Estimates for ideal, clean interfaces

With ML-r2SCAN+rVV10, we obtain for Sr(111) on TaB(101) (CrB structure) (remark: this method has passed no lab check, and failed one on pairs that react) an interfacial work of separation of 1.92 J/m².

Calculations on Zr3Al3C5(0001)/In(001) with ML-r2SCAN+rVV10 yield an interfacial work of separation of 1.79 J/m².

Calculations on Mo2B(001)/Ni3Si(100) with ML-r2SCAN+rVV10 yield an interfacial work of separation of 6.27 J/m².

With ML-r2SCAN+rVV10, we obtain for TaRu(110)/ZrRh3(110) an interfacial work of separation of 5.57 J/m².

With ML-r2SCAN+rVV10, we obtain for cubic La(110)/SrGa4(112) an interfacial work of separation of 1.91 J/m².

With ML-r2SCAN+rVV10, we obtain for Hf(0001) bonded to cubic perovskite-type SrMoO3(110) (remark: this method has passed no lab check, and failed one on pairs that react) an interfacial work of separation of 3.41 J/m².

With ML-r2SCAN+rVV10, we obtain for CuBS2(101)/SnTe(100) an interfacial work of separation of 0.76 J/m².

Calculations on Y3Ge5(001)/WSi2(101) with ML-r2SCAN+rVV10 yield an interfacial work of separation of 2.16 J/m².

Calculations on Ti2GaN(0001)/GaP(100) with ML-r2SCAN+rVV10 (remark: this method failed a lab check: work of separation) yield an interfacial work of separation of 3.45 J/m².

Calculations on Dy2O3(110)/HfSe3(001) with ML-r2SCAN+rVV10 yield an interfacial work of separation of 0.49 J/m².

With ML-r2SCAN+rVV10, we obtain for Ca2SnO4(010)/Li2O(111) an interfacial work of separation of 1.56 J/m².

Calculations on Pd3Sn(100)/Ag(100) with ML-r2SCAN+rVV10 yield an interfacial work of separation of 3.38 J/m².

With ML-r2SCAN+rVV10, we obtain for PtIn2(111)/Co2MnSi(110) an interfacial work of separation of 2.23 J/m².

With ML-r2SCAN+rVV10, we obtain for I213 Hg3S2Cl2(100) on I-42d CuInTe2(001) an interfacial work of separation of 0.91 J/m².

Calculations on Ti2AlN(0001)/YZn(100) with ML-r2SCAN+rVV10 yield an interfacial work of separation of 3.7 J/m².

With ML-r2SCAN+rVV10, we obtain for Lu(0001)/Cu(111) an interfacial work of separation of 3.51 J/m².